an ML model of a dielectric-dependent hybrid + SOC gives β-Al0.25In0.5Ga1.25O3/β-Al0.25Ga1.75O3 on β-Al0.75In0.25GaO3(−201) (remark: this method failed a lab check) a barrier height for holes going from β-Al0.25In0.5Ga1.25O3 to β-Al0.25Ga1.75O3 of 0.38 eV.